Within ML-r2SCAN, Al9 Ga11 La3 Si3 [#42] is found to have a reflectance (450 nm) of 72.3 %.